Estimates for ideal, clean interfaces

Calculations on a film of BaZnOS (011) on Ac2O3 (0001) with estimated r2SCAN+rVV10 yield an ideal work of separation of 0.85 J m-2.
With estimated r2SCAN+rVV10, we obtain for Pm-3m TbZn(100) on Fd-3m LiZn(111) an ideal work of separation of 1.81 J m-2.
Calculations on a film of FeAl3Si2 (001) on TbTe (100) with estimated r2SCAN+rVV10 yield an ideal work of separation of 1.5 J m-2.
Calculations on a film of MoP (10-10) on WS2 (0001) with estimated r2SCAN+rVV10 (remark: this method failed a lab check: work of separation) yield an ideal work of separation of 0.32 J m-2.